Machine-learning estimates, not calculations

Crystal & Functional & Remark & Work of separation [J/m2] \\
\hline
Pd2B(110) grown on trigonal GeO2(10-10) & ML-estimated r2SCAN+rVV10 & this method failed a lab check: work of separation & 1.99 \\
MgSiAs2(100) grown on SmSI(0001) & ML-estimated r2SCAN+rVV10 & - & 0.24 \\
Ca(100) grown on YSi(010) & ML-estimated r2SCAN+rVV10 & - & 1.13 \\
Cu3Al(100) grown on hexagonal La(0001) & ML-estimated r2SCAN+rVV10 & - & 2.59 \\
Hf2S(10-10) grown on Ti(0001) & ML-estimated r2SCAN+rVV10 & - & 3.38 \\
Pm-3m LiTl(110) on Pnnm FeP2(001) & ML-estimated r2SCAN+rVV10 & this method failed a lab check: work of separation & 1.87 \\
Cs(100) grown on Hf(10-11) & ML-estimated r2SCAN+rVV10 & - & 0.81 \\
NiS(10-11) grown on PrN(100) & ML-estimated r2SCAN+rVV10 & this method failed a lab check: work of separation & 1.31 \\
Sb(01-15) grown on VTc(111) & ML-estimated r2SCAN+rVV10 & - & 3.36 \\
Ti8C5(01-12) grown on AgInS2(101) & ML-estimated r2SCAN+rVV10 & this method failed a lab check: work of separation & 2.48 \\
Y2C(0001) grown on hexagonal GaN(10-10) & ML-estimated r2SCAN+rVV10 & this method failed a lab check: work of separation & 2.67 \\
YCu5(11-21) grown on Fe2B(211) & ML-estimated r2SCAN+rVV10 & - & 3.24 \\
Ir(001) on ZnGa2O4(001) & ML-estimated r2SCAN+rVV10 & this method failed a lab check: a work of adhesion's change between two substrates & 1.57 \\
Pm-3m ScAl3(110) on Pbcn CaB2O4(001) & ML-estimated r2SCAN+rVV10 & this method failed a lab check: work of separation & 0.66 \\
TaSe3(001) grown on CuAu3(110) & ML-estimated r2SCAN+rVV10 & - & 1.2 \\
Pm-3m NbRh3(111) on C2/m NbTe2(20-1) & ML-estimated r2SCAN+rVV10 & - & 2.03 \\